amorphous Ga20Si11As69 by ML-r²SCAN+D3 (remark: a learned potential made the glass) -> formation energy -0.30 eV per atom
a-As20Sb6Ge40Te34 by ML-r²SCAN+D3 (remark: a learned potential made the glass) -> formation energy 0.07 eV per atom
a-As27Ge15Ga23Te24S11 by ML-r²SCAN+D3 (remark: a learned potential made the glass) -> formation energy -0.17 eV per atom
amorphous Ge34Ga22Se44 by ML-r²SCAN+D3 (remark: a learned potential made the glass) -> formation energy -0.27 eV per atom
a-As23Si23Ga2S48Te4 by ML-r²SCAN+D3 (remark: a learned potential made the glass) -> formation energy -0.36 eV per atom
amorphous 41.1Al2O3-32.7La2O3-13.1Ta2O5-13.1SiO2 (mol%) by ML-r2SCAN (remark: a learned potential made the glass) -> formation energy -3.34 eV per atom
a-As35Si18Te27S20 by ML-r²SCAN+D3 (remark: a learned potential made the glass) -> formation energy -0.10 eV per atom
amorphous S60Ta34Ti6 oxide by ML-r2SCAN (remark: a learned potential made the glass) -> formation energy -2.37 eV per atom
amorphous 46.4SiO2-17.2Al2O3-15.2La2O3-21.2MgO (mol%) by ML-r2SCAN (remark: a learned potential made the glass) -> formation energy -3.19 eV per atom
a-SrSiMgOxNy (Sr:Si:Mg = 46:34:20, O:N = 68:32) by ML-r2SCAN (remark: a learned potential made the glass) -> formation energy -2.39 eV per atom
amorphous Si60Al40 oxynitride with 5% N by ML-r2SCAN (remark: a learned potential made the glass) -> formation energy -2.86 eV per atom
a-Si29Ge7Te64 by ML-r²SCAN+D3 (remark: a learned potential made the glass) -> formation energy 0.02 eV per atom
a-Ge25Ga5Si6Te47Se17 by ML-r²SCAN+D3 (remark: a learned potential made the glass) -> formation energy -0.06 eV per atom
amorphous 75SiO2-13.6Al2O3-11.4MgO (mol%) by ML-r2SCAN (remark: a learned potential made the glass) -> formation energy -2.95 eV per atom
a-Si0.53La0.39Al0.08O1.054N0.474 by ML-r2SCAN (remark: a learned potential made the glass) -> formation energy -2.67 eV per atom
a-As12Ge8Se74S6 by ML-r²SCAN+D3 (remark: a learned potential made the glass) -> formation energy -0.01 eV per atom
amorphous Si70Y18Ta12 oxide by ML-r2SCAN (remark: a learned potential made the glass) -> formation energy -3.06 eV per atom
amorphous 59.1MgO-25.8Al2O3-15.1SiO2 (mol%) by ML-r2SCAN (remark: a learned potential made the glass) -> formation energy -2.98 eV per atom
a-Si0.41Al0.42La0.17O0.962N0.495 by ML-r2SCAN (remark: a learned potential made the glass) -> formation energy -2.47 eV per atom
amorphous 64.9MgO-27Al2O3-4.7La2O3-3.4Ta2O5 (mol%) by ML-r2SCAN (remark: a learned potential made the glass) -> formation energy -3.04 eV per atom
amorphous Si93Al7 oxynitride with 35% N by ML-r2SCAN (remark: a learned potential made the glass) -> formation energy -2.16 eV per atom
amorphous 85.7GeO2-10.9Ta2O5-3.4La2O3 (mol%) by ML-r2SCAN (remark: a learned potential made the glass) -> formation energy -2.36 eV per atom
a-As38Si14Sb11Se37 by ML-r²SCAN+D3 (remark: a learned potential made the glass) -> formation energy -0.10 eV per atom
a-Ge25Sb6Se36S33 by ML-r²SCAN+D3 (remark: a learned potential made the glass) -> formation energy -0.20 eV per atom
amorphous Sb88Al12 oxide by ML-r2SCAN (remark: a learned potential made the glass) -> formation energy -1.91 eV per atom
a-Si0.58La0.31Al0.11O0.895N0.597 by ML-r2SCAN (remark: a learned potential made the glass) -> formation energy -2.43 eV per atom
a-As19Ge17Si12Se52 by ML-r²SCAN+D3 (remark: a learned potential made the glass) -> formation energy -0.17 eV per atom
a-Ge33Ga10As14S43 by ML-r²SCAN+D3 (remark: a learned potential made the glass) -> formation energy -0.22 eV per atom
amorphous 47.1SiO2-48.2CaO-2.1La2O3-2.6Ta2O5 (mol%) by ML-r2SCAN (remark: a learned potential made the glass) -> formation energy -3.19 eV per atom
amorphous 68.4SiO2-17.8Al2O3-13.8Y2O3 (mol%) by ML-r2SCAN (remark: a learned potential made the glass) -> formation energy -3.16 eV per atom
amorphous 42.7MgO-39.6SiO2-13.5SrO-4.2Ta2O5 (mol%) by ML-r2SCAN (remark: a learned potential made the glass) -> formation energy -3.01 eV per atom
a-Al0.65Si0.29La0.06O1.301N0.23 by ML-r2SCAN (remark: a learned potential made the glass) -> formation energy -2.79 eV per atom